# Surrogate-model predictions for known or invented materials

ML-r²SCAN with HSE06 band edges run on Hf₂ON₂ in #139, Nb_Hf (remark: further charges may be stable) finished: (+1/0) charge transition level above the VBM = 2.47 eV
ML-DFT (r2SCAN) run on AlSb (001)–HfSi interface finished: specific interface energy γ_i = 1.32 J m⁻²